# Predictions of a model fitted to DFT

crystal & space group & functional & result \\
\hline
CaY2Si6 & I41/amd & ML-r2SCAN, quasi-harmonic to first order & α$_{V}$/3 at room temperature (r2SCAN) 15.6 ppm/K \\
YN (yttrium nitride) & Fm$\bar{3}$m, no. 225 & ML-r2SCAN, quasi-harmonic to first order & α$_{V}$/3 at room temperature (r2SCAN) 8.7 ppm/K \\
ZnFe$_{3}$N & Pm$\bar{3}$m, no. 221 & ML-r2SCAN, quasi-harmonic to first order & α$_{V}$/3 at room temperature (r2SCAN) 11.7 ppm/K \\
Pd13Al3 & P4/mmm & ML-r2SCAN, quasi-harmonic to first order & α$_{V}$/3 at room temperature (r2SCAN) 12.2 ppm/K \\
Pb$_{2}$SnO$_{4}$ (lead-tin yellow type I) & Cm, no. 8 & ML-r²SCAN & average linear thermal expansivity at room temperature 7.7 ppm/K \\
Cr$_{3}$AlNb$_{3}$Ta$_{9}$ & Immm, no. 71 & ML-r²SCAN & average linear thermal expansivity at room temperature 6.5 ppm/K \\
CdGaSbTe & R3m & ML-r2SCAN+rVV10, quasi-harmonic to first order & α$_{V}$/3 at room temperature (r2SCAN) 5.8 ppm/K \\
PtCuAsO$_{6}$ & P$\bar{3}$1c, no. 163 & ML-r2SCAN, quasi-harmonic to first order & α$_{V}$/3 at room temperature (r2SCAN) 8.5 ppm/K \\
Ta$_{5}$Ti$_{5}$Si$_{6}$ & P4$_{1}$2$_{1}$2, no. 92 & ML-r²SCAN & average linear thermal expansivity at room temperature 6.8 ppm/K \\
Rh$_{6}$ZnO$_{10}$ & Ia$\bar{3}$, no. 206 & ML-r2SCAN+U & average linear thermal expansivity at room temperature 6.0 ppm/K \\
SrBiO(BO3) & Pnma & ML-r²SCAN & average linear thermal expansivity at room temperature 14.0 ppm/K \\
HgCdSe2 & R3m & ML-r2SCAN+rVV10 & average linear thermal expansivity at room temperature 3.3 ppm/K \\
Au$_{12}$Ba & I4/mmm, no. 139 & ML-r²SCAN & average linear thermal expansivity at room temperature 16.3 ppm/K \\
MnPt7As2 & I4/mmm & ML-r2SCAN, quasi-harmonic to first order & α$_{V}$/3 at room temperature (r2SCAN) 9.8 ppm/K \\
Ga$_{3}$ScZr$_{3}$N$_{8}$ & P6$_{3}$mc, no. 186 & ML-r2SCAN, quasi-harmonic to first order & α$_{V}$/3 at room temperature (r2SCAN) 5.7 ppm/K \\
SrTaN2 & P21/m & ML-r2SCAN, quasi-harmonic to first order & α$_{V}$/3 at room temperature (r2SCAN) 8.4 ppm/K \\
Sr2WO5 & Cmcm & ML-r²SCAN & average linear thermal expansivity at room temperature 7.9 ppm/K \\
TiScB$_{4}$ & P6/mmm, no. 191 & ML-r²SCAN & average linear thermal expansivity at room temperature 5.7 ppm/K \\
Ta$_{3}$RbO$_{8}$ & P2$_{1}$/c, no. 14 & ML-r2SCAN, quasi-harmonic to first order & α$_{V}$/3 at room temperature (r2SCAN) 7.9 ppm/K \\
Mg$_{4}$Hf$_{7}$Ce$_{2}$N$_{6}$ & Pmmn, no. 59 & ML-r2SCAN, quasi-harmonic to first order & α$_{V}$/3 at room temperature (r2SCAN) 7.9 ppm/K \\
BeNb6O12 & R3 & ML-r2SCAN, quasi-harmonic to first order & α$_{V}$/3 at room temperature (r2SCAN) 3.6 ppm/K \\
Dy$_{4}$Gd$_{9}$Se$_{19}$ & Pbcn, no. 60 & ML-r2SCAN+rVV10, quasi-harmonic to first order & α$_{V}$/3 at room temperature (r2SCAN) 11.5 ppm/K \\
BaTi2Sb2 & C2/m & ML-r²SCAN & average linear thermal expansivity at room temperature 12.2 ppm/K \\
Fe$_{2}$CrC & Pnma, no. 62 & ML-r²SCAN & average linear thermal expansivity at room temperature 8.9 ppm/K \\
SnRa$_{2}$O$_{4}$ & I4/mmm, no. 139 & ML-r2SCAN, quasi-harmonic to first order & α$_{V}$/3 at room temperature (r2SCAN) 10.3 ppm/K \\
Sc2Zn3Cu21Pd14Au8 & Cmcm & ML-r2SCAN, quasi-harmonic to first order & α$_{V}$/3 at room temperature (r2SCAN) 14.3 ppm/K \\
CrNi$_{3}$Te$_{4}$ & Pmm2, no. 25 & ML-r²SCAN & average linear thermal expansivity at room temperature 14.1 ppm/K \\
Co$_{5}$Mo & F$\bar{4}$3m, no. 216 & ML-r2SCAN, quasi-harmonic to first order & α$_{V}$/3 at room temperature (r2SCAN) 10.4 ppm/K \\
Y$_{2}$Hf$_{2}$N & R$\bar{3}$m, no. 166 & ML-r2SCAN, quasi-harmonic to first order & α$_{V}$/3 at room temperature (r2SCAN) 7.4 ppm/K \\
SnGa$_{3}$Rh$_{4}$ & I4/mmm, no. 139 & ML-r2SCAN, quasi-harmonic to first order & α$_{V}$/3 at room temperature (r2SCAN) 12.8 ppm/K \\
CuAlS$_{2}$ (copper aluminum disulfide) & C2/m, no. 12 & ML-r2SCAN+rVV10, quasi-harmonic to first order & α$_{V}$/3 at room temperature (r2SCAN) 11.4 ppm/K \\
SnSe & Fm-3m & ML-r2SCAN+rVV10 & average linear thermal expansivity at room temperature 22.7 ppm/K \\